crystalline TaTiN2–amorphous HfO2 interface, with 2 O/nm² at the interface by ML-r²SCAN (remark: a learned potential made the glass; this method failed a lab check) → EWF 4.17 eV
Ac3LaO8Y3 (001) surface [Pmma, no. 51] by ML-r²SCAN → work function 2.81 eV
PtPdAs [Pnma] by ML-r²SCAN → ħω_p 4.08 eV
AgAuLa6 [I4/mmm, no. 139] by ML-r²SCAN → formation energy from the elements -0.26 eV/atom